Surrogate-model predictions for known or invented materials.

amorphous Al45Sn42Ge13 oxide by ML-r²SCAN (remark: a learned potential made the glass) => static relative permittivity 11.5
ordered Mg0.5Zn2.5Pd2 [P4/mmm, #123] by ML-r²SCAN => free-carrier plasma frequency 6.38 eV
melt-quenched amorphous Hf0.44Si0.29Sc0.19Al0.08O1.86 by ML-r2SCAN+rVV10 (remark: a learned potential made the glass) => modulus of elasticity 116 GPa
Mo5Si3(100) (I4/mcm)/SrCaSn(101) (Pnma), coincidence cell 2 by ML-r2SCAN+rVV10 with HSE06 band edges (remark: this method failed a lab check) => electron barrier height 0.28 eV